Task: estimate the ML-r2SCAN result for the GaIr₂ (331) surface (space group Fd-3m).
Answer: surface energy 1.8 J/m²